| Formula | Space group | Method | m_e* in the ab plane [m₀] |
|---|---|---|---|
| F₄FeRa | I4/mcm, #140 | ML-r2SCAN+U | 0.90 |
| FeLuO₆Te | P-31c, #163 | ML-r2SCAN+U | 12.4 |
| IMgSbTe₂ | R-3m, #166 | ML-r²SCAN | 0.198 |
| AcMgSiH | P3m1 | ML-r²SCAN | 0.36 |
| Br₆CdMnTl₂ | R-3, #148 | ML-r2SCAN+rVV10 | 0.45 |
| Cr₄O₉Sr₃ | R3, #146 | ML-r²SCAN | 5.1 |
| NaNpW2O8 | I-4 | ML-r²SCAN | 2.03 |
| ErO₆RhSr₃ | R-3c, #167 | ML-r²SCAN | 7.4 |
| Cl₄F₂SeTl₂ | I4/m, #87 | ML-r2SCAN+rVV10 | 0.94 |
| CaFI | P4/nmm, #129 | ML-r²SCAN | 0.77 |
| NbO₁₂P₃Sn | R3c, #161 | ML-r²SCAN | 4.3 |
| Ni3TeO6 | R3 | ML-r2SCAN+U | 0.37 |
| C₃H₉Al | R-3, #148 | ML-r2SCAN+rVV10 | 0.72 |
| Ca₃O₇Sn₂ | I4/mmm, #139 | ML-r²SCAN | 0.34 |
| ATH | R-3, #148 | ML-r²SCAN | 0.44 |
| CuSTeY | R-3m, #166 | ML-r2SCAN+rVV10 | 0.58 |
| HgMnO₆W | P312, #149 | ML-r2SCAN+U | 1.06 |
| BrCs₂F₅Os | I4mm, #107 | ML-r2SCAN+rVV10 | 45 |
| NaO₈PaV₂ | P-3m1, #164 | ML-r²SCAN | 1.96 |
| La2O2(CN2) | P-3m1 | ML-r²SCAN | 1.60 |
| Ce2NiSnI2 | P3m1 | ML-r2SCAN+rVV10 | 1.46 |
| FrRu(SO4)2 | P4/nmm | ML-r²SCAN | 14.1 |
| Fr2KZrOF5 | I4mm | ML-r²SCAN | 0.49 |
| Au₂Br₁₁Cs₃Fr₄H₂ | P4/nmm, #129 | ML-r2SCAN+rVV10 | 1.06 |
| silver gallium ditelluride | P-4m2, #115 | ML-r2SCAN+rVV10 | 0.067 |
| F₆In₂MgMn | I4/mmm, #139 | ML-r2SCAN+U | 0.50 |
| Bi₂O₆SnZr | R3, #146 | ML-r2SCAN+U | 0.88 |
| Bi₁₄MgO₂₁Pb₁₇Se₁₈ | P-3m1, #164 | ML-r2SCAN+rVV10 | 0.245 |
| AuMg₂O₆Ta | R-3, #148 | ML-r²SCAN | 1.45 |
| MnO₈RbS₂ | R-3, #148 | ML-r²SCAN | 7.9 |
| InO₆Sr₂W | I4/mmm, #139 | ML-r2SCAN+U | 2.27 |